Machine-learning estimates, not calculations

At the surrogate HSE06 level, B on Zn's site next to interstitial vanadium (V, which isn't a vacancy) in zinc-blende ZnS in F-43m shows a binding energy (> 0 is attractive) for (B_Zn-vanadium_i)^{+} formed from B_Zn^{+} + vanadium_i^{0} of 0.89 eV. According to estimated HSE06, a Sn–S defect pair (Sn_Al–S_O) in corundum (Al2O3) has a binding energy (> 0 is attractive) for Fermi level at the valence band maximum of -1.45 eV. According to ML-predicted r²SCAN, vacancy-mediated B diffusion on the Zn sublattice in ZnO (1- charge state) has a migration barrier of 1.85 eV. At the ML-HSE06 level, a F–B defect pair (F_i–B_Al) in rhombohedral LaAlO3 shows a binding energy (> 0 is attractive) for (B_Al-F_i)^{+} formed from B_Al^{+} + F_i^{0} of 1.3 eV. At the ML-HSE06 level, a Mn–P defect pair (Mn_i–P_O) in Si2N2O in Cmc21, no. 36 shows a binding energy (> 0 is attractive) for (P_O-Mn_i)^{2+} formed from P_O^{0} + Mn_i^{2+} of 1.68 eV. According to surrogate HSE06, S on O's site next to Si on Hf's site in HfO2 in Pca21 has a binding energy (> 0 is attractive) for Fermi level at the host's own trapped hole's level of 2.52 eV. According to ML-HSE06, I on N's site next to Mn on B's site in BN in F-43m has a binding energy (> 0 is attractive) for (I_N-Mn_B)^{3+} formed from I_N^{2+} + Mn_B^{+} of -0.71 eV. According to surrogate HSE06, W on In's site next to a vacancy of In in zinc-blende InP in F-43m (remark: shallow levels aren't counted) has an ε(0/+) − Ev of 0.26 eV. At the surrogate HSE06 level, Sr on In's site next to interstitial Co in bixbyite In2O3 in Ia-3 shows a binding energy (> 0 is attractive) for Fermi level at the host's own trapped hole's level of 0.78 eV. At the ML-predicted HSE06 level, a Sb–Mo defect pair (Sb_Ga–Mo_Ga) in monoclinic Ga2O3 shows a binding energy (> 0 is attractive) for (Mo_Ga-Sb_Ga)^{4+} formed from Mo_Ga^{2+} + Sb_Ga^{2+} of -1.29 eV. According to estimated HSE06, Nb on W's site next to Sc on W's site in 2H-WSe2 in P63/mmc has a binding energy (> 0 is attractive) for (Nb_W-Sc_W)^{2-} formed from Nb_W^{-} + Sc_W^{-} of -0.52 eV. At the surrogate HSE06 level, a Te–Ba defect pair (Te_O–Ba_Hf) in HfZrO4 in Pc, no. 7 (ordered arrangement of the alloy atoms) shows a binding energy (> 0 is attractive) for neutral defects of 2.69 eV. According to ML-estimated HSE06, a Zn–Na defect pair (Zn_Si–Na_Si) in alpha-quartz SiO2 has a binding energy (> 0 is attractive) for (Na_Si-Zn_Si)^{5-} formed from Na_Si^{3-} + Zn_Si^{2-} of -2.8 eV. According to surrogate HSE06, Be on Si's site next to Sr on Si's site in beta-Si3N4 in P63/m (remark: shallow levels aren't counted) has an ε(0/+) − Ev of 0.69 eV. At the estimated HSE06 level, a Si–Ge defect pair (Si_P–Ge_Ga) in GaP shows a binding energy (> 0 is attractive) for neutral defects of 2.93 eV. According to estimated HSE06, a Mn–Ca defect pair (Mn_Al–Ca_Al) in AlN (remark: shallow levels aren't counted) has an ε(2-/-) − Ev of 3.11 eV. At the ML-HSE06 level, an O–Mg defect pair (O_i–Mg_Ga) in GaAs shows a binding energy (> 0 is attractive) for neutral defects of 0.3 eV. At the ML-predicted HSE06 level, a Zr–Na defect pair (Zr_Y–Na_Y) in cubic Y2O3 shows a binding energy (> 0 is attractive) for (Na_Y-Zr_Y)^{-} formed from Na_Y^{2-} + Zr_Y^{+} of 0.68 eV. According to ML-predicted HSE06, a Li–Ag defect pair (Li_i–Ag_Si) in Si has a binding energy (> 0 is attractive) for (Ag_Si-Li_i)^{+} formed from Ag_Si^{0} + Li_i^{+} of 0.42 eV. According to ML-estimated HSE06, Se on Ge's site next to a vacancy of Ge in zinc-blende SiGe in F-43m (an ordered alloy) has a binding energy (> 0 is attractive) for Fermi level in the middle of the gap of 1.57 eV. According to estimated r²SCAN, diffusion of interstitial Sr in GaN (2+ charge state) has a migration barrier of 1.21 eV. According to surrogate HSE06, a P–As defect pair (P_Si–As_C) in β-SiC (remark: shallow levels aren't counted) has an ε(+/2+) − Ev of 1.93 eV. According to ML-estimated HSE06, a Ge–Ca defect pair (Ge_Be–Ca_Be) in alpha-BeO has a binding energy (> 0 is attractive) for (Ca_Be-Ge_Be)^{2-} formed from Ca_Be^{0} + Ge_Be^{2-} of 0.68 eV. At the ML-estimated HSE06 level, diffusion of interstitial S in GaSb (2- charge state) shows a migration barrier of 1.2 eV.